Estimated by a model fitted to DFT

According to ML-predicted r2SCAN+rVV10, orthorhombic FeP₂(001) covered by CsCl-type LiTl(110) (remark: this method failed a lab check: work of separation) has a work of separation of 1.87 J/m². At the ML-predicted r2SCAN+rVV10 level, a Ta(110) coating on SrVO₃(110) (remark: this method has passed no lab check, and failed one on pairs that react) shows a work of separation of 2.75 J/m². According to ML-predicted r2SCAN+rVV10, cubic CdS(110) covered by orthorhombic LaInO₃(100) has a work of separation of 1.11 J/m². At the ML-predicted r2SCAN+rVV10 level, β-MoTe₂(001) covered by hexagonal PtSn(101̄0) shows a work of separation of 0.57 J/m². At the ML-predicted r2SCAN+rVV10 level, P63/mmc Ta2AlC(0001) on Pnma PdGe(011) shows a work of separation of 3.59 J/m². At the ML-predicted r2SCAN+rVV10 level, P-3m1 MgO2H2(0001) on Cmcm DyCl3(001) shows a work of separation of 0.19 J/m². According to ML-predicted r2SCAN+rVV10, cubic SrTe(100) covered by TaN(101̄0) [P6̄m2] (remark: this method failed a lab check: work of separation) has a work of separation of 0.63 J/m². At the ML-predicted r2SCAN+rVV10 level, trigonal SrMg₂N₂(0001) covered by monoclinic V₂O₅(001) shows a work of separation of 1.3 J/m². According to ML-predicted r2SCAN+rVV10, rhombohedral Sb₂Te₃(0001) covered by trigonal BaMg₂Bi₂(0001) has a work of separation of 0.38 J/m². According to ML-predicted r2SCAN+rVV10, cubic Ag₃PO₄(110) covered by rhombohedral PdCoO₂(011̄2) (remark: this method failed a lab check: work of separation) has a work of separation of 1.11 J/m². At the ML-predicted r2SCAN+rVV10 level, wurtzite CuI(101̄0) covered by cubic TiC(100) (remark: this method failed a lab check: work of separation) shows a work of separation of 0.71 J/m². At the ML-predicted r2SCAN+rVV10 level, cubic GaN(110) covered by tetragonal InGaSb₂(100) [zincblende (110)] shows a work of separation of 1.14 J/m². According to ML-predicted r2SCAN+rVV10, rhombohedral RbYS₂(0001) covered by bcc Nb(111) (remark: this method failed a lab check: work of separation) has a work of separation of 0.27 J/m². At the ML-predicted r2SCAN+rVV10 level, cubic ZnS(111)A covered by hexagonal LaGa₂(0001) (remark: this method failed a lab check: work of separation) shows a work of separation of 1.71 J/m². According to ML-predicted r2SCAN+rVV10, cubic Fe(110) covered by D022 NbGa₃(112) has a work of separation of 3.77 J/m². According to ML-predicted r2SCAN+rVV10, orthorhombic RbO(001) covered by L12 Ni₃Si(100) (remark: this method failed a lab check: work of separation) has a work of separation of 0.55 J/m².